Task: estimate the ML-r2SCAN+rVV10 result for Ca3Tb6Te10Se2 (space group R3) (remark: without LO-TO splitting).
Answer: top optical phonon 202 cm-1

Task: estimate the ML-r²SCAN result for La7Eu3Al14Pt7Au2 (space group Cmcm) (remark: without LO-TO splitting).
Answer: top optical phonon 327 cm-1